Properties predicted by machine learning for real and hypothetical materials

At the ML-r2SCAN+rVV10 level, a stack of two LiTeI monolayers (remark: this method failed a lab check) shows a W_sep of 0.25 J/m2.
According to ML-r2SCAN+rVV10, a stack of two Ti2SbTe2 monolayers (remark: this method failed a lab check) has a W_sep of 0.38 J/m2.
According to ML-r2SCAN+rVV10, bilayer InS (remark: this method failed a lab check) has a W_sep of 0.24 J/m2.
According to ML-r2SCAN+rVV10, a stack of two Zr2PTe2 monolayers (remark: this method failed a lab check) has a W_sep of 0.36 J/m2.
At the ML-r2SCAN+rVV10 level, bilayer CdPTe3 (remark: this method failed a lab check) shows a W_sep of 0.27 J/m2.
At the ML-r2SCAN+rVV10 level, a stack of two FeMnTe4 monolayers (remark: this method failed a lab check) shows a W_sep of 0.42 J/m2.
At the ML-r2SCAN+rVV10 level, a stack of two NiBr2 monolayers (remark: this method failed a lab check) shows a W_sep of 0.22 J/m2.
According to ML-r2SCAN+rVV10, a stack of two HfNCl monolayers (remark: this method failed a lab check) has a W_sep of 0.25 J/m2.
According to ML-r2SCAN+rVV10, bilayer TaSi2Br2 (remark: this method failed a lab check) has a W_sep of 0.27 J/m2.
At the ML-r2SCAN+rVV10 level, a stack of two PbF4 monolayers (remark: this method failed a lab check) shows a W_sep of 0.44 J/m2.
According to ML-r2SCAN+rVV10, a stack of two Nb2SiTe4 monolayers (remark: this method failed a lab check) has a W_sep of 0.33 J/m2.
According to ML-r2SCAN+rVV10, bilayer MgAl2Se4 (remark: this method failed a lab check) has a W_sep of 0.23 J/m2.